Properties predicted by machine learning for possibly hypothetical materials (not first-principles results)

Calculations on a ScPd/ZnO (000-1) stack with ML-r²SCAN yield a γ_int of -3.93 J/m^2.
With ML-r²SCAN, we obtain for a dilute Pd solute in gold an E_sol relative to the pure solute element of -0.25 eV.
Calculations on the (211) surface of Y2Cu2Sn (P4/mbm, tetragonal) with ML-r²SCAN yield a WF of 3.56 eV.
With ML-HSE06, we obtain for Al27.2La12.8O60 glass (remark: a learned potential made the glass) an estimated bandgap with tail states of 5.24 eV.
With ML-r²SCAN with HSE06 band edges, we obtain for a La4Rh3/CdS (0001) stack (remark: this method failed a lab check) a ΦBn of -0.41 eV.
Calculations on SrY2NiO5 (Cc, monoclinic) (300 K) with ML-r²SCAN+U yield a monoisotopic lattice thermal conductivity of 2.23 W/mK.
With ML-r²SCAN, we obtain for BaPt4Bi12 (Im-3, cubic) a shear modulus μ of 20.5 GPa.
With ML-r²SCAN, we obtain for Zr3Ni8Al (R3m, rhombohedral) an E_f of -0.45 eV atom⁻¹.
With ML-r²SCAN+U, we obtain for BaTi2GaCuO9 (P4/mbm, tetragonal) an estimated energy band gap of 0.40 eV.
Calculations on a film of Ni3Pb on ZrO2 with ML-r²SCAN (remark: a learned potential made the glass; this method failed a lab check) yield an effective work function of the metal on the dielectric of 4.22 eV.
With ML-r²SCAN, we obtain for the (101) surface of LiFeNO4 (Pnma, orthorhombic) an ionisation energy of 3.91 eV.
Calculations on amorphous Fe55B25P20 with ML-r²SCAN (remark: a learned potential made the glass) yield a formation energy E_f of -0.06 eV atom⁻¹.
With ML-r²SCAN+D3, we obtain for GeSe glass (atomic ratio Ge:Se = 26:74) (remark: a learned potential made the glass) an estimated energy gap excluding band tails of 1.78 eV.
With ML-r²SCAN, we obtain for Ti2V2C3 (R-3m, rhombohedral) a bulk modulus B of 237 GPa.
Calculations on amorphous Si59Zr21N20 oxide with ML-r²SCAN (remark: a learned potential made the glass) yield a zero-frequency dielectric constant of 6.64.
With ML-HSE06, we obtain for CoIn4Sb3O16 (P-1) an estimated energy band gap of 1.80 eV.
Calculations on BL LaHBr2 with ML-r²SCAN+rVV10 (remark: this method failed a lab check) yield an interlayer separation energy of 0.212 J/m^2.
Calculations on Lu12Ti3Cu10Pt4W (Pm, monoclinic) with ML-r²SCAN yield a ρ(300 K) of 87 uOhm cm.
With ML-r²SCAN+D4, we obtain for GdLuAs2SO5 (P-1, triclinic) a bulk modulus B of 72 GPa.
Calculations on RhI4Ge (P4/mmm, tetragonal) with ML-r²SCAN yield a Drude plasma energy ħΩ_p of 2.58 eV.
With ML-r²SCAN+rVV10 with HSE06 band edges, we obtain for a NaCl (100) [Fm-3m]/SrBiO3 (010) [P2_1/c] heterostructure an Ev(NaCl) - Ev(SrBiO3) of -2.56 eV.
Calculations on a K2O (110) [Fm-3m]/LaN (100) [Fm-3m] heterostructure with ML-r²SCAN+rVV10 with HSE06 band edges yield an Ev(K2O) - Ev(LaN) of -1.66 eV.
Calculations on Sc2ZrAlN (P-4, tetragonal) with ML-r²SCAN yield an E_f of -1.08 eV atom⁻¹.
With ML-r²SCAN, we obtain for the (021) surface of Co6Zr5Bi (P21/m) a WF of 3.73 eV.
With ML-r²SCAN, we obtain for the (001) surface of YCoIrGe2 (I-4m2, tetragonal) a surface energy of 1.38 J/m^2.
Calculations on Si29.1Sc5.1O65.8 glass with an ML model of a learned potential yield a specific mass of 2.33 g/cc.
Calculations on an Ag2BaSnSe4 (001) [I222]/Ta3N5 (110) [Cmcm] heterostructure with ML-r²SCAN+rVV10 with HSE06 band edges yield an Ev(Ag2BaSnSe4) - Ev(Ta3N5) of 1.56 eV.
With ML-r²SCAN, we obtain for Au3ZnGa2 (P6/mmm, hexagonal) an E_f of -0.13 eV atom⁻¹.
Calculations on the (210) surface of Ac3CuGa2 (Pnma, orthorhombic) with ML-r²SCAN yield an energy of oxygen adsorption with the regularized-restored SCAN (r²SCAN) functional of -2.93 eV.
With ML-r²SCAN with HSE06 band edges, we obtain for Dy_Sr in Sr2ZnO3 (Pnma, orthorhombic) (remark: further charges may be stable; 4f levels left out) a trap level Et − Ev (+/0) of 4.28 eV.
Calculations on Ca8Cr8VTc7O32 (Cm, monoclinic) with ML-HSE06 yield an E_f of -2.29 eV atom⁻¹.
With ML-r²SCAN, we obtain for the (010) surface of Na5TcO4F2 (Amm2, orthorhombic) an ionisation energy of 2.62 eV.